Machine-learning estimates for known or invented materials

crystal & space group & theory & electron effective mass [m_e] \\
\hline
C4H5N3O2 & P21/c & ML-r2SCAN+rVV10 & 5 \\